Approximate values from a learned model (not simulated directly)

At the ML-r2SCAN+rVV10 and r2SCAN level, Rb$_2$O$_2$ (dirubidium peroxide) in Immm shows an electron Frohlich coupling of 3.4.
According to ML-r²SCAN, MgSc$_5$Fe$_6$P$_3$Pd$_{12}$ in Cmmm has a least unscreened plasma energy over polarisations of 1.9 eV.
At the ML-r2SCAN+U level, Cr$_4$In$_8$Hg$_3$PbF$_{24}$ in R$\bar{3}$ shows an estimated least direct gap slope with log volume of 1.3 eV.
At the ML-r2SCAN+rVV10 level, GdAl$_3$O$_6$ in C2 shows a net moment of 0.00 μB per atom.
At the ML-r²SCAN level, Co$_2$TiGe in I4/mmm shows a mean interband ε2 from 800 to 2500 nm of 19.
According to ML-r2SCAN with HSE06 band edges, the La$_5$Si$_3$/3C-SiC(100) interface (remark: this method failed a lab check) has a hole barrier of 1.8 eV.
At the ML-r2SCAN+rVV10 shifted to the HSE06 gap level, Sr$_2$Sb$_2$O$_2$Te$_3$ in C2/m shows an onset of direct absorption at 10 per μm of 1.4 eV.
According to ML-r2SCAN+rVV10, NiP$_2$O$_6$ (nickel(II) metaphosphate) in P$\bar{3}$m1 has a vibrational free energy (600 K) of 15 meV/atom.
At the ML-r2SCAN + spin-orbit coupling level, Se7Te10 in R32 shows a valence spin splitting of 61.0 meV.
At the ML-r2SCAN+rVV10 level, non-crystalline ZnO–In$_2$O$_3$ (77.3 mol% ZnO, 22.7 mol% In$_2$O$_3$) (remark: a learned potential made the glass) shows a mean coordination of the cations of 4.6.
According to ML-r²SCAN, Ta$_{11}$SbRuPt$_2$Rh in R$\bar{3}$m has a resistivity times mean free path of 21 ×10⁻¹⁶ Ω m².
According to ML-r²SCAN, Ti$_2$Hf$_{11}$ in R$\bar{3}$m has a lowest plasma frequency of 2.5 eV.
According to ML-HSE, CsK$_2$SeBr in Cmcm has an estimated band gap with spin-orbit coupling of 2.8 eV.
At the ML-r2SCAN+rVV10 level, Li$_6$MgSe$_4$ in Fd$\bar{3}$m shows a volume of 20 Å³ per atom.
According to ML-r²SCAN, Ca$_3$ZnSn$_4$Se$_4$O$_8$ in Cc has a hole Frohlich coupling of 4.
According to ML-r2SCAN+rVV10, SbAs$_2$Mg$_4$ in Pnma has a cohesive energy with spin-orbit coupling of 2.8 eV/atom.
According to ML-r²SCAN, PrCaSn in P$\bar{6}$ has an interband ε2 (3 eV) of 12.
At the ML-r²SCAN level, RhPd$_2$Au$_8$ in C2/m shows an interband ε2 (0.75 eV) of 51.
At the ML-r²SCAN level, V$_2$Co$_4$Ni$_3$ in C2/m shows a largest spin moment within a sphere of 1.7 μB.
At the ML-r²SCAN level, LaP$_3$ in C2/m shows a permittivity at 633 nm (ε2) of 6.
At the ML-r²SCAN level, Zr6Co7Al16 in Fm-3m shows a colour CIELAB (L*) of 77.
According to ML-r²SCAN, Mg$_5$InAg$_{24}$Au$_8$ in P4mm has a lowest plasma frequency of 6.4 eV.
At the ML-r²SCAN level, La$_2$Pd$_2$AuTa$_3$ in Amm2 shows an elastic constant (C13) of 88 GPa.
At the ML-r²SCAN level, Cu$_3$Cd$_2$O$_5$ in P1 shows a lead of parallel spins over the best other order of -46 meV per magnetic atom.